Surrogate-model predictions for possibly hypothetical materials (not first-principles results):

Within ML-r2SCAN on a learned potential's paths, interstitial selenium (Se_i) diffusion in hexagonal tantalum(IV) selenide in P63/mmc (path: the easiest) is found to have a migration energy of 0.41 eV.